At the ML-DFT-r2SCAN level, Cr4GeSe8 (P3) shows a Debye temperature (Θ_D) of 276 K.
According to ML-DFT-r2SCAN, LaV2 (Fd-3m) has a Debye temperature (Θ_D) of 195 K.
At the ML-DFT-r2SCAN level, Zr5BaGa4 (P4/mmm) shows a Debye temperature (Θ_D) of 271 K.
According to ML-DFT-r2SCAN, Fe5Al2Sn (I4/mcm) has a Debye temperature (Θ_D) of 394 K.
At the ML-r2SCAN+rVV10 level, Li2Hg7P8I6 (C2/m) shows a Debye temperature (Θ_D) of 178 K.
According to ML-r2SCAN+rVV10, Te15Pt6Rh4S3O2 (Cm) has a Debye temperature (Θ_D) of 214 K.
At the ML-r2SCAN+rVV10 level, C22H16F6O2Te2 (P42cm) shows a Debye temperature (Θ_D) of 225 K.
According to ML-r2SCAN+rVV10, CuNbPS5 (P-1) has a Debye temperature (Θ_D) of 250 K.
According to ML-DFT-r2SCAN, Ni3Ti(PO4)4 (Pm) has a Debye temperature (Θ_D) of 560 K.
According to ML-DFT-r2SCAN, LuPO4 (I41/amd) has a Debye temperature (Θ_D) of 499 K.
At the ML-DFT-r2SCAN level, TiZrC (R3) shows a Debye temperature (Θ_D) of 478 K.
At the ML-DFT-r2SCAN level, ThO2 (I4mm) shows a Debye temperature (Θ_D) of 376 K.
According to ML-DFT-r2SCAN, LaNiAuSn2 (P4/nmm) has a Debye temperature (Θ_D) of 234 K.
According to ML-DFT-r2SCAN, CrFeCoO (P-3m1) has a Debye temperature (Θ_D) of 423 K.
According to ML-DFT-r2SCAN, Zr3Sc3Ta2Ag4 (R-3) has a Debye temperature (Θ_D) of 257 K.
According to ML-DFT-r2SCAN, ScTiO4 (C2/m) has a Debye temperature (Θ_D) of 575 K.
At the ML-DFT-r2SCAN level, Ca2La3Zn9Ni12 (Pm) shows a Debye temperature (Θ_D) of 311 K.
At the ML-DFT-r2SCAN level, MgTiAlZn (P312) shows a Debye temperature (Θ_D) of 476 K.
At the ML-DFT-r2SCAN level, Y2CrSi2 (C2/m) shows a Debye temperature (Θ_D) of 459 K.
At the ML-DFT-r2SCAN level, K10La6Mg9In4Ag6 (P-6m2) shows a Debye temperature (Θ_D) of 175 K.
At the ML-DFT-r2SCAN level, Li2GaSbS4 (Pmn21) shows a Debye temperature (Θ_D) of 284 K.
According to ML-DFT-r2SCAN, Ca3Zr2In5Ag25 (P4/mmm) has a Debye temperature (Θ_D) of 212 K.
At the ML-r2SCAN+rVV10 level, Pt2CrSe6 (C2/m) shows a Debye temperature (Θ_D) of 167 K.
According to ML-r2SCAN+rVV10, C9H9ClPt3 (P21) has a Debye temperature (Θ_D) of 211 K.
According to ML-DFT-r2SCAN, CaAg2CrGe (P4/nmm) has a Debye temperature (Θ_D) of 255 K.
At the ML-DFT-r2SCAN level, Y4Co2RhZn (R-3m) shows a Debye temperature (Θ_D) of 312 K.
At the ML-r2SCAN+rVV10 level, Lu2TeS2 (Immm) shows a Debye temperature (Θ_D) of 234 K.
According to ML-DFT-r2SCAN, NbMg2 (Pnma) has a Debye temperature (Θ_D) of 379 K.
According to ML-DFT-r2SCAN, Y3Zr4ZnCu4Pd2 (Pmn21) has a Debye temperature (Θ_D) of 261 K.
At the ML-DFT-r2SCAN level, La2Mn2O5Se2 (C2/m) shows a Debye temperature (Θ_D) of 356 K.
According to ML-DFT-r2SCAN, ScZr2Ga6 (P6/mmm) has a Debye temperature (Θ_D) of 399 K.
At the ML-DFT-r2SCAN level, Ca3SiNi4RuO11 (P-1) shows a Debye temperature (Θ_D) of 507 K.